Estimates, from a fitted model

Columns: ML-estimated energy gap [electronvolts]; ML-estimated compression modulus [gigapascals]; ML-estimated volume per atom [Å³/atom]; ML-estimated total thermal conductivity [W/(cm K)]; ML-estimated Youngs modulus [GPa]
Cu3Si2I2O6, 2.3, 55, 16.07, 0.0208, 69
CsAg2Te0.9Se0.1S6, 2.0, 21.4, 26.3, 0.00397, 28
NaZn2GaS4, 3.5, 56, 21.1, 0.0336, 59
Ba0.87Ca0.13O, 4.2, 78, 20.2, 0.0129, 100
Sr2.4Tl2Hg0.6Te4, 1.2, 27.6, 33.9, 0.00352, 37
CsLi2Sb (space group Fm-3m), 1.4, 17.2, 29.9, 0.0162, 26
Br8CoSr3, 3.5, 23.4, 30.3, 0.0080, 27
Cs2CdTe2, 3.0, 14.7, 44.6, 0.0055, 18
K0.3Li0.7FeP2O7, 2.6, 63, 12.21, 0.0360, 100
Au6In2O15Sr3, 2.1, 110, 14.02, 0.0289, 120
FeCl3O6, 2.6, 21.8, 15.90, 0.0251, 33
K3LaAs2, 1.1, 24.0, 34.0, 0.0119, 32
Ba2Al2Se5, 3.3, 34.3, 29.1, 0.0081, 45
Ga2ReGeTe2Se, 0.9, 39.4, 24.7, 0.0147, 61
In5O0.3S4.7Cl, 1.5, 46.2, 23.6, 0.0095, 50
ordered K2Si0.75Ge0.25As2, 1.5, 21.8, 29.7, 0.0132, 26
K1.321Sr0.998Ce0.001As0.68O4, 4.4, 50, 16.14, 0.0138, 66
Eu0.03Pd0.97O2, 0.79, 175, 10.84, 0.182, 170
CuGa0.6Cr0.4O2, 2.9, 170, 11.12, 0.0408, 160
MgS3, 2.6, 37.4, 20.3, 0.0291, 59
Pd2P1.8N0.2O7, 2.1, 39.9, 13.32, 0.057, 59
NiO0.72F0.28, 3.7, 166, 9.74, 0.141, 180
CsZn3.68Cd0.32In5Se12, 2.0, 30.5, 27.7, 0.0121, 43
CeSeF, 2.1, 86, 20.5, 0.0247, 110
Cs3.92Rb0.08CuSb2Cl12, 1.2, 15.6, 31.3, 0.00393, 19
NbTl12Se2Br13, 2.1, 16.0, 33.2, 0.00255, 18
SrH6C2O7, 5.0, 29.0, 10.00, 0.0138, 36
K3La0.98Ce0.02P2S8, 3.4, 21.1, 26.7, 0.0082, 27
AgGa0.08In0.92Se2, 1.3, 45.2, 27.0, 0.0079, 39
Sn0.9In0.1O2 (space group P42/mnm), 3.9, 205, 11.88, 0.449, 250
K0.97Rb0.03LaHgSe3, 2.4, 28.6, 30.0, 0.0067, 39
Zn0.3Mg0.7Se, 3.6, 55, 24.9, 0.0387, 52